Output of a DFT surrogate for materials that may not exist

When Ta (110) in contact with CdF₂ (110) is calculated with ML-r²SCAN+rVV10 (remark: this method failed a lab check), the ideal work of separation is 2.37 J/m2.

When FrGa₆GdS₈Se₆Zn₃ (space group #5) is calculated with ML-r²SCAN+rVV10, the isotope-pure κph at T = 300 K, averaged over directions (BTE, r2SCAN) is 1.77 W/mK.

We ran ML-r²SCAN with HSE06 band edges on the point defect W_Cu in Al₂CuLiS₄ (space group #36) (remark: further charges may be stable) and found that its acceptor level (0/−1) above Ev is 2.69 eV.

We ran ML-r²SCAN+U on Nd₁₁O₃₆V₁₂ (space group #1) and found that its formation energy from the elements is -3.19 eV per atom.

We ran ML-PBEsol on Cs₂Te₆Y₃ (space group #12) and found that its resistivity ρ at 300 K is 75 μΩ-cm.

We ran ML-r²SCAN+rVV10 on CuKSe (space group #194) and found that its isotope-pure κph at T = 300 K, averaged over directions (BTE, r2SCAN) is 3.5 W/mK.

When the neutral point defect Vac_Hf in Co₄Ge₇Hf₄ (space group #139) (Hf-rich conditions) is calculated with ML-r2SCAN, the E_f is 2.78 eV.

When Ga₂InK₃Te₆ (space group #38) is calculated with ML-HSE06, the predicted band gap Eg is 1.76 eV.

We ran ML-r²SCAN+rVV10 on an As (0001)/Sc₂C (0001) stack (remark: this method failed a lab check) and found that its ideal work of separation is 2.28 J/m2.

We ran ML-r2SCAN on Ti4ScNiGa10 (space group P4/mmm) and found that its formation energy from the elements is -0.51 eV per atom.

When the point defect C_P in PSi (space group #36) is calculated with ML-r²SCAN+rVV10 with HSE06 band edges (remark: further charges may be stable), the acceptor level (0/−1) above Ev is 0.69 eV.

When the (311̄) facet of Ga₂O₉Rh₄ (space group #15) is calculated with ML-r2SCAN, the ionisation energy is 5.23 eV.